Predictions of a model fitted to DFT.

ML-r2SCAN run on Nb-Co-Al compound Nb2Co3Al (Cmmm) finished: reflectivity for light of wavelength 550 nm = 52.5 %
ML-r2SCAN run on indium ruthenium aluminum silicide (In3RuAl3Si2) (P-62m) finished: reflectivity for light of wavelength 550 nm = 59.8 %
ML-r2SCAN run on Ti2Ta2In (R-3m) finished: reflectivity for light of wavelength 550 nm = 52.8 %
ML-r2SCAN run on BaB2C2 (P4/mbm) finished: reflectivity for light of wavelength 550 nm = 23.8 %
ML-r2SCAN run on Nb-Mo-Fe compound Nb4MoFe5 (P4/mmm) finished: reflectivity for light of wavelength 550 nm = 55.0 %
ML-r2SCAN run on Cu-Ta-Au compound CuTa2Au (P4mm) finished: reflectivity for light of wavelength 550 nm = 55.0 %
ML-r2SCAN run on V-La-Al compound V2LaAl3 (P2) finished: reflectivity for light of wavelength 550 nm = 54.7 %
ML-r2SCAN run on YMgIrAl3 (Pmma) finished: reflectivity for light of wavelength 550 nm = 56.0 %
ML-r²SCAN+rVV10 run on ordered InSb0.75P0.25 (P-43m) finished: reflectivity for light of wavelength 550 nm = 39.8 %
ML-r2SCAN run on HfCuGa (P-6m2) finished: reflectivity for light of wavelength 550 nm = 48.5 %
ML-r2SCAN run on Ta-Co-Ni compound Ta2Co3Ni3 (Pmmm) finished: reflectivity for light of wavelength 550 nm = 63.1 %
ML-r2SCAN run on erbium osmium silicide (Er3Os2Si3) (C222) finished: reflectivity for light of wavelength 550 nm = 43.0 %